Machine-learning estimates, not calculations

RbSmS$_2$ (0001) on Na$_2$S (111) / ML-estimated r²SCAN+rVV10 / ideal work of separation: 0.48 J/m2
Pm-3m LaSn3(111) on P63/mmc InGaO3(10-10) / ML-estimated r²SCAN+rVV10 (remark: this method failed a lab check: work of separation) / ideal work of separation: 1.34 J/m2
AgScO$_2$ (0001) on ScPO$_4$ (100) / ML-estimated r²SCAN+rVV10 / ideal work of separation: 0.69 J/m2
CaZrO$_3$ (010) on LiAlGe (110) / ML-estimated r²SCAN+rVV10 / ideal work of separation: 1.13 J/m2
MgPd (111) on BaZnOS (010) / ML-estimated r²SCAN+rVV10 (remark: this method failed a lab check: work of separation) / ideal work of separation: 1.02 J/m2
K$_2$Pt (111) on MgB$_9$N (0001) / ML-estimated r²SCAN+rVV10 / ideal work of separation: 1.48 J/m2
ScPd$_3$ (111) on NbAu$_2$ (10$\bar{1}$0) / ML-estimated r²SCAN+rVV10 / ideal work of separation: 4.37 J/m2
C2/m Pt3Si(10-1) on Fm-3m ScN(100) / ML-estimated r²SCAN+rVV10 (remark: this method failed a lab check: work of separation) / ideal work of separation: 1.97 J/m2